Surrogate-model predictions for real and hypothetical materials (not first-principles results):

[ML-r²SCAN and r²SCAN+rVV10] monoclinic CaSrSe2 (Cm, No. 8): static dielectric constant ε0 = 11
[ML-r²SCAN] orthorhombic AlLiK4O4 (Pbca, No. 61): static dielectric constant ε0 = 9
[ML-PBEsol+U] Zn2OF2 (Ibam): static dielectric constant ε0 = 9
[ML-r²SCAN+U and HSE06] orthorhombic Ni4TiHf3Tb8O24 (Ibam, No. 72): static dielectric constant ε0 = 21